Machine-learning estimates, not calculations

estimated HSE06 run on monoclinic HfO2 (P21/c), W at a Hf site beside P at a Hf site (remark: shallow levels aren't counted) finished: thermodynamic +3/+2 level above the valence band = 2.87 eV
ML-predicted r2SCAN run on 4H-SiC, +2 state of the Mn_C-V_C pair finished: migration barrier = 5.27 eV
ML-HSE06 run on θ-Al2O3, one Re atom in place of a host Al atom as a nearest neighbour of In occupying one Al site finished: E_B (neutral) = 0.11 eV